Estimated by a model fitted to DFT

With ML-predicted r2SCAN+rVV10, we obtain for a Ti2O3 (01-12)/TiB2 (0001) junction a work of separation of 3.34 J/m².
Calculations on Im-3m Fe(100) on Pnnm Pd2B(010) with ML-predicted r2SCAN+rVV10 yield a work of separation of 3.77 J/m².
Calculations on a ZnGeP2 (100)/SrWO4 (001) junction with ML-predicted r2SCAN+rVV10 yield a work of separation of 0.47 J/m².
Calculations on a CaTiO3 (100)/Zn3P2 (001) junction with ML-predicted r2SCAN+rVV10 yield a work of separation of 0.75 J/m².
With ML-predicted r2SCAN+rVV10, we obtain for a Ti3Al (0001)/Ca2SnO4 (010) junction (remark: this method failed a lab check: work of separation) a work of separation of 4.21 J/m².
With ML-predicted r2SCAN+rVV10, we obtain for a Rb2HgO2 (001)/RbCl (100) junction a work of separation of 0.19 J/m².
With ML-predicted r2SCAN+rVV10, we obtain for a Te2O5 (10-1)/RhF3 (01-12) junction a work of separation of 1.1 J/m².
Calculations on a PaAs2 (001)/Ir2Si (010) junction with ML-predicted r2SCAN+rVV10 yield a work of separation of 2.4 J/m².
With ML-predicted r2SCAN+rVV10, we obtain for a HfN (100)/NdHg (110) junction a work of separation of 1.82 J/m².
With ML-predicted r2SCAN+rVV10, we obtain for a ZrS (001)/Zn3P2 (001) junction (remark: this method failed a lab check: work of separation) a work of separation of 0.52 J/m².
With ML-predicted r2SCAN+rVV10, we obtain for a B6P (10-11)/PbF2 (110) junction a work of separation of 1.23 J/m².
Calculations on a Pt2Si (100)/Os (0001) junction with ML-predicted r2SCAN+rVV10 yield a work of separation of 4.19 J/m².
With ML-predicted r2SCAN+rVV10, we obtain for a NiS (11-20)/Y3Ge4 (001) junction a work of separation of 1.96 J/m².
Calculations on a HoTe (100)/ZnWO4 (010) junction with ML-predicted r2SCAN+rVV10 (remark: this method failed a lab check: work of separation) yield a work of separation of 0.93 J/m².
With ML-predicted r2SCAN+rVV10, we obtain for a Mo2C (101)/Cu2CdGeTe4 (103) junction (remark: this method failed a lab check: work of separation) a work of separation of 2.51 J/m².
With ML-predicted r2SCAN+rVV10, we obtain for a SiC (110) [F-43m]/MoO3 (100) junction a work of separation of 1.72 J/m².
With ML-predicted r2SCAN+rVV10, we obtain for I4/mcm CoSn2(101) on Fm-3m Pb(110) a work of separation of 1.14 J/m².
With ML-predicted r2SCAN+rVV10, we obtain for Fd-3m HfMo2(100) on C2/c Cu6Sn5(001) a work of separation of 3.63 J/m².
Calculations on a VNi3 (112)/PrH2 (110) junction with ML-predicted r2SCAN+rVV10 yield a work of separation of 2.46 J/m².
With ML-predicted r2SCAN+rVV10, we obtain for a CaTiO3 (100)/TiO2 (101) [I4_1/amd] junction a work of separation of 1.36 J/m².
With ML-predicted r2SCAN+rVV10, we obtain for a BaMoO3 (110)/NbIr3 (110) junction a work of separation of 2.8 J/m².
With ML-predicted r2SCAN+rVV10, we obtain for a FePd (101)/SrSb2O6 (11-20) junction (remark: this method failed a lab check: work of separation) a work of separation of 2.2 J/m².
Calculations on a Zr (0001)/PdAs2 (110) junction with ML-predicted r2SCAN+rVV10 yield a work of separation of 3.42 J/m².
With ML-predicted r2SCAN+rVV10, we obtain for a Zr3Al3C5 (0001)/ScAlN2 (100) [wurtzite (11-20)] junction (remark: this method failed a lab check: work of separation) a work of separation of 2.5 J/m².